Mg4Te3Se (P-43m)
functional: ML-r2SCAN meta-GGA
ε∞ (r2SCAN): 4.8

orthorhombic Ba₄ZrO₆ (Fmmm, no. 69)
functional: ML-r2SCAN meta-GGA
ε∞ (r2SCAN): 4.0

tetragonal Li₄Mn₃Po₃MoH₆ (I4mm, no. 107)
functional: ML-HSE06 hybrid DFT
optical dielectric constant: 9

monoclinic CsBeAs (C2/m, no. 12)
functional: ML-r2SCAN and r2SCAN+rVV10
optical dielectric constant: 5.4

monoclinic NbVO₄ (P2₁/c, no. 14)
functional: ML-r2SCAN+U and HSE06
optical dielectric constant: 5.9

trigonal SrCa₂Ti₇N₂O₁₄ (P312, no. 149)
functional: ML-r2SCAN0
optical dielectric constant: 4.4

SrNb4HgO12 (C2/m)
functional: ML-PBE0
optical dielectric constant: 4.8

tetragonal HfSnS₄ (I4₁/amd, no. 141)
functional: ML-r2SCAN meta-GGA
optical dielectric constant: 7.5

Ca5NiAs2O11 (P213)
functional: ML-r2SCAN meta-GGA
optical dielectric constant: 3.5

monoclinic NaLiV₂S₂O₁₂ (P2/m, no. 10)
functional: ML-r2SCAN meta-GGA
ε∞ (r2SCAN): 3.5

HfAg2Pt3O9 (I4/mcm)
functional: ML-HSE06 hybrid DFT
optical dielectric constant: 6.6

triclinic Dy₂Co(SO₄)₂(TeO₃)₂ (P1̄, no. 2)
functional: ML-HSE06 hybrid DFT
optical dielectric constant: 3.2

monoclinic Cs₃Zr₂P₅S₁₈ (Cc, no. 9)
functional: ML-r2SCAN and r2SCAN+rVV10
optical dielectric constant: 4.3

Cd3(BO3)2 (Pnnm)
functional: ML-r2SCAN meta-GGA
optical dielectric constant: 3.5

Sr4Hf6MnPb3O20 (R3)
functional: ML-r2SCAN meta-GGA
ε∞ (r2SCAN): 4.7

double perovskite LiLa₂MoO₆
functional: ML-HSE06 hybrid DFT
optical dielectric constant: 4.6